Predictions of a model fitted to DFT for known or invented materials:

ML-r²SCAN+rVV10 predicts that amorphous Ti36Ga30W20Ag14 oxide (remark: a learned potential made the glass) has a mean coordination of the cations of 5.12.
ML-r²SCAN+rVV10 predicts that amorphous Sc42Y31Al22N5 oxide (remark: a learned potential made the glass) has a mean coordination of the cations of 5.68.
ML-r²SCAN+rVV10 predicts that amorphous silicon aluminum calcium oxynitride (Si0.54Al0.36Ca0.1O1.382N0.225) (remark: a learned potential made the glass) has a mean coordination of the cations of 4.33.
ML-r²SCAN+rVV10 predicts that amorphous Ti48La35Zr17 oxide (remark: a learned potential made the glass) has a mean coordination of the cations of 6.42.